Machine-learning estimates, not calculations

* Cu₃Sn(100)/InBO₃(10-11): ML-estimated r²SCAN+rVV10 (remark: this method failed a lab check: work of separation) W_sep 0.97 J m⁻²
* LiGa(111)/TiTe₂(0001): ML-estimated r²SCAN+rVV10 W_sep 0.65 J m⁻²
* Ag₃Sn(100)/B₆P(01-12): ML-estimated r²SCAN+rVV10 (remark: this method failed a lab check: work of separation) W_sep 2.13 J m⁻²
* P63/mmc Re(0001) on P-3m1 Ag2BaS2(0001): ML-estimated r²SCAN+rVV10 (remark: this method failed a lab check: work of separation) W_sep 1.86 J m⁻²
* CoPt(001)/InS(010): ML-estimated r²SCAN+rVV10 (remark: this method failed a lab check: work of separation) W_sep 2.89 J m⁻²
* Ti(10-10)/Bi(01-15): ML-estimated r²SCAN+rVV10 W_sep 2.39 J m⁻²
* Pd(111)/Nb₆C₅(11-1): ML-estimated r²SCAN+rVV10 W_sep 4.08 J m⁻²
* Sb₂S₃(100)/Sr₂Nb₂O₇(010): ML-estimated r²SCAN+rVV10 W_sep 0.32 J m⁻²